orthorhombic Ac2TiO5 (Pnma, #62) by ML-DFT-r2SCAN -> electronic permittivity 4.12
Al0.625Ga0.375As0.125Sb0.875–Cd0.8125Hg0.1875Se heterointerface, strained to In0.125Ga0.875Sb (001) by ML-HSE06+SOC (remark: this method failed a lab check) -> hole barrier from the first layer into the second 0.99 eV
orthorhombic RbCaZnBi (Amm2, #38) by ML-DFT-r2SCAN -> mean electron mass 0.35 m_e
tetragonal YCo2Ga2B (P4/mmm, #123) by ML-DFT-r2SCAN -> energy of formation -0.45 eV/atom
tetragonal AlGaBi2 (P-4m2, #115) by ML-r2SCAN+rVV10 -> bulk modulus 45.4 GPa
triclinic C14H17IO3 (P-1, #2) by ML-r2SCAN+rVV10 -> mean electron mass 7.4 m_e
amorphous Al83Ta17 (2.818 g/cc) by ML-r2SCAN+rVV10 (remark: a learned potential made the glass) -> Young's modulus 156 GPa
PbZnO2 (P3121), (02-21) surface by ML-DFT-PBEsol -> surface energy 0.65 J/m2
PbTi0.75Sn0.25O3–NaNb0.25Ta0.75O3 heterointerface, strained to KNbO3 (001) by an ML model of a dielectric-dependent hybrid+SOC (remark: this method failed a lab check) -> electron barrier from the first layer into the second 0.23 eV
monolayer SnO contacted by CoSi2(111) by ML-r2SCAN+rVV10 -> unrelaxed work of separation 1.21 J/m²
trigonal Zr2AuZn (P312, #149) by ML-DFT-r2SCAN -> plasma frequency 3.13 eV
(01-18)-oriented rhombohedral Ta2NbAu2C2 surface (R-3m, #166) by ML-DFT-r2SCAN -> surface energy 1.78 J/m2
amorphous La0.7B0.3O1.5 gate dielectric on monolayer WSe2 by ML-r2SCAN with hybrid band edges (remark: a learned potential made the glass; this method failed a lab check) -> electron barrier 3.08 eV
interface between CaMg and amorphous HfO2, interfacial oxygen 2 nm⁻² by ML-DFT-r2SCAN (remark: a learned potential made the glass) -> unrelaxed work of separation 2.94 J/m²
triclinic TbErTi2O6F2 (P-1, #2) by ML-DFT-r2SCAN -> mean electron mass 5.8 m_e
monoclinic Cs3Zr2As5S18 (Cc, #9) by ML-r2SCAN+rVV10 -> hole mass 5.8 m_e
monoclinic C9H11N3O4 (P2_1, #4) by ML-r2SCAN+rVV10 -> mean electron mass 8.5 m_e
ReB2(10−10)–Mo(110) interface by ML-r2SCAN+rVV10 (remark: this method failed a lab check) -> work of separation 5.57 J/m²
ZrTi3Sn4O12 (I4mm) by ML-DFT-HSE06 -> predicted band gap 2.53 eV
orthorhombic KMg2BeH13Os2 (Cmce, #64), neutral vacancy on the beryllium sublattice, Be-rich by ML-DFT-r2SCAN -> defect formation energy 1.94 eV
monoclinic HfTi2InNi3Au (Cm, #8) by ML-DFT-PBEsol -> bulk modulus 165 GPa
trigonal Mg3Pd4Sn2 (P-3m1, #164) by ML-DFT-PBEsol -> shear modulus 36.4 GPa
tetragonal AgHg2AlTe4 (I-42m, #121) by ML-r2SCAN and r2SCAN+rVV10 -> electronic permittivity 10.5
amorphous Y2O3-MgO-SiO2 (42.9 mol% Y2O3 and 8.6 mol% SiO2, balance MgO) by ML-DFT-r2SCAN (remark: a learned potential made the glass) -> predicted gap with tail states 3.91 eV